Rough figures, taken from calculations and perturbed at random.

Result for Nb on Hf's site next to a vacancy of Hf in monoclinic HfO2 (P21/c) (remark: Nb_Hf–v_Hf can rearrange into a lower defect), approximate r²SCAN level, lowest energy found at a separation of 4.54 Å relative to the nearest-neighbor pair (charge state -3): about 0.8 eV.
Approximate r²SCAN lowest energy found at a separation of 4.97 Å relative to the nearest-neighbor pair (charge state -1) for the N_O–Al_Y complex in cubic Y2O3: 0.24 eV.
The lowest energy found at a separation of 4.92 Å relative to the nearest-neighbor pair (charge state -1) obtained with approximate r²SCAN for C on O's site next to Nb on Hf's site in monoclinic HfO2 (P21/c) is 1.3 eV.
Turning to the Vac_Zn–Ga_Zn complex in InGaZnO4 (P2/m, ordered mixed crystal), the approximate r²SCAN lowest energy found at a separation of 4.61 Å relative to the nearest-neighbor pair (charge state -1) amounts to 0.2 eV.
Approximate r²SCAN puts the lowest energy found at a separation of 3.23 Å relative to the nearest-neighbor pair (charge state 0) for the S_O–Mg_Zn complex in wurtzite ZnO at about -0.4 eV.
The approximate r²SCAN result for the lowest energy found at a separation of 4.2 Å relative to the nearest-neighbor pair (charge state 0) of the N_O–F_O complex in monoclinic ZrO2 is 0.30 eV.
This section concerns the Vac_Ti–Vac_O complex in anatase (TiO2), whose lowest energy found at a separation of 4.27 Å relative to the nearest-neighbor pair (charge state -2) in approximate r²SCAN is about 1.1 eV.
This section concerns the Vac_Hf–F_O complex in hafnon (HfSiO4), whose lowest energy found at a separation of 4.89 Å relative to the nearest-neighbor pair (charge state -3) in approximate r²SCAN is about 1.13 eV.
The approximate r²SCAN lowest energy found at a separation of 3.85 Å relative to the nearest-neighbor pair (charge state -1) for the Zn_Si–Bi_Si complex in diamond cubic Si is about 0.88 eV.
Question: For the F_O–Al_Ge complex in rutile GeO2 (P4_2/mnm), what is the lowest energy found at a separation of 3.45 Å relative to the nearest-neighbor pair (charge state 0) in approximate r²SCAN? Answer: 0.2 eV.
[approximate r²SCAN] The lowest energy found at a separation of 3.89 Å relative to the nearest-neighbor pair (charge state 0) for the Hf_Si–C_Si complex in β-Si3N4 is about 1.0 eV.
Approximate r²SCAN lowest energy found at a separation of 4.35 Å relative to the nearest-neighbor pair (charge state +2) for the Si_Al–F_O complex in rhombohedral perovskite LaAlO3: -0.03 eV.
Evaluating the lowest energy found at a separation of 4.47 Å relative to the nearest-neighbor pair (charge state +2) for the Ti_Ga–Ge_Ga complex in monoclinic Ga2O3 with approximate r²SCAN gives 0.00 eV.
